Calculated results with some random noise added

When fluorine hopping between interstitial positions in GaInAs$_2$ (P-4m2) (ordered zinc-blende, singly negative) is calculated with approximate DFT-r2SCAN (remark: The lowest form's or the saddle's largest moves, in the smaller cell and then in HSE06, add up to over 0.8 Å, so HSE06's value is less sure), the E$_{mig}$ within the (0 0 1) plane is 0.93 eV.
When aluminum hopping between interstitial positions in gallium(III) nitride (GaN) (P6$_3$mc) (wurtzite, singly positive) is calculated with approximate DFT-HSE06, the E$_{mig}$ within the (0 0 1) plane is 1.63 eV.
We ran approximate DFT-r2SCAN on Nb migration by the vacancy mechanism in NiSi (Pnma) (orthorhombic, on Ni's site, paired with a vacancy of Ni) and found that its migration barrier along [0 1 0] is 1.64 eV.
When palladium hopping between interstitial positions in aluminium oxide (Al$_2$O$_3$) (R-3c) (corundum, net charge 0) is calculated with approximate DFT-r2SCAN, the E$_{mig}$ within the (0 0 1) plane is 1.35 eV.
We ran approximate DFT-HSE06 on Vac$_{Ga}$-mediated Sc$_{Ga}$ diffusion in gallium(III) antimonide (GaSb) (F-43m) (zinc-blende, triply negative) and found that its 3D migration energy barrier E$_m$ is 1.64 eV.
When Vac$_{Ir}$-mediated Ga$_{Ir}$ diffusion in iridium (Ir) (Fm-3m) (fcc) is calculated with approximate DFT-r2SCAN, the 3D migration energy barrier E$_m$ is 2.35 eV.
When fluorine hopping between interstitial positions in germanium oxide (GeO$_2$) (P4$_2$/mnm) (rutile, singly positive) is calculated with approximate DFT-r2SCAN, the migration barrier along [1 -1 0] is 1.6 eV.
We ran approximate DFT-r2SCAN on gallium hopping between interstitial positions in beryllia (BeO) (P6$_3$mc) (wurtzite, singly positive) and found that its E$_{mig}$ within the (0 0 1) plane is 1.22 eV.
When boron hopping between interstitial positions in cadmium(II) telluride (CdTe) (F-43m) (zinc-blende, singly positive) is calculated with approximate DFT-r2SCAN, the 3D migration energy barrier E$_m$ is 1.22 eV.
We ran approximate DFT-HSE06 on Vac$_{La}$-mediated B$_{La}$ diffusion in lanthanum(III) oxide (La$_2$O$_3$) (P-3m1) (hexagonal, triply negative) and found that its E$_{mig}$ within the (0 0 1) plane is 1.72 eV.
When Vac$_{Al}$-mediated Sc$_{Al}$ diffusion in aluminium arsenide (AlAs) (F-43m) (zinc-blende, triply negative) is calculated with approximate DFT-HSE06, the 3D migration energy barrier E$_m$ is 1.69 eV.
We ran approximate DFT-HSE06 on aluminum hopping between interstitial positions in silicon dioxide (SiO$_2$) (P3$_2$21) (α-quartz, triply positive) and found that its migration barrier along [0 0 1] is 0.06 eV.
When nickel hopping between interstitial positions in stannic oxide (SnO$_2$) (P4$_2$/mnm) (rutile, doubly positive, unpaired electrons: 2) is calculated with approximate DFT-HSE06 (remark: By the program's test, r2SCAN's top is a crossing of two electronic states, and not a smooth saddle), the migration barrier along [0 0 1] is 1.1 eV.
We ran approximate DFT-r2SCAN on arsenic hopping between interstitial positions in carborundum (SiC) (P6$_3$mc) (4H, triply positive) and found that its E$_{mig}$ within the (0 0 1) plane is 2.09 eV.
When helium hopping between interstitial positions in nickel (Ni) (Fm-3m) (fcc) is calculated with approximate DFT-r2SCAN, the 3D migration energy barrier E$_m$ is 0.03 eV.
When germanium hopping between interstitial positions in indium(III) phosphide (InP) (F-43m) (zinc-blende, doubly positive) is calculated with approximate DFT-HSE06, the 3D migration energy barrier E$_m$ is 1.42 eV.
When Vac$_{Zr}$-mediated Nb$_{Zr}$ diffusion in zirconium oxide (ZrO$_2$) (P2$_1$/c) (monoclinic, triply negative) is calculated with approximate DFT-r2SCAN, the migration barrier along [0 0 1] is 3.17 eV.
When S migration by the vacancy mechanism in Si (Fd-3m) (diamond-cubic, on Si's site, paired with a vacancy of Si, charge 0) is calculated with approximate DFT-r2SCAN (remark: By r2SCAN's final energies the form with 2 unpaired electrons is 0.03 eV lower, but its own barrier failed a test; By HSE06's final energies the form with 2 unpaired electrons is 0.12 eV lower, but its own barrier failed a test), the 3D migration energy barrier E$_m$ is 1.7 eV.
When silicon hopping between interstitial positions in tungsten disulphide (WS$_2$) (P6$_3$/mmc) (bulk 2H, doubly positive) is calculated with approximate DFT-r2SCAN (remark: r2SCAN's barrier changed by -0.11 eV from the smaller supercell to the larger, so it may not be converged in the cell's size), the E$_{mig}$ within the (0 0 1) plane is 1.79 eV.
When manganese hopping between interstitial positions in zinc telluride (ZnTe) (F-43m) (zinc-blende, singly positive, unpaired electrons: 4) is calculated with approximate DFT-r2SCAN, the 3D migration energy barrier E$_m$ is 0.02 eV.
When C migration by the interstitial mechanism in HfO2 (P21/c) (monoclinic, charge -2) is calculated with approximate DFT-r2SCAN, the E$_{mig}$ within the (1 0 0) plane is 1.85 eV.
When hafnium hopping between interstitial positions in yttrium trifluoride (YF$_3$) (Pnma) (orthorhombic, net charge +4) is calculated with approximate DFT-r2SCAN (remark: The lowest form's or the saddle's largest moves, in the smaller cell and then in HSE06, add up to over 0.8 Å, so HSE06's value is less sure), the migration barrier along [0 1 0] is 1.65 eV.
We ran approximate DFT-HSE06 on potassium hopping between interstitial positions in yttrium oxide fluoride (YOF) (R-3m) (rhombohedral, singly positive) and found that its E$_{mig}$ within the (0 0 1) plane is 2.62 eV.
When molybdenum hopping between interstitial positions in gallium(III) phosphide (GaP) (F-43m) (zinc-blende, net charge 0) is calculated with approximate DFT-HSE06 (remark: If the spin changes on the way, to 4 unpaired electrons, the barrier in r2SCAN could be as low as 1.72 eV; If the spin changes on the way, to 4 unpaired electrons, the barrier in HSE06 could be as low as 1.74 eV; If the spin changes on the way, to 2 unpaired electrons, the barrier in r2SCAN in the smaller cell could be as low as 2.10 eV), the 3D migration energy barrier E$_m$ is 2.45 eV.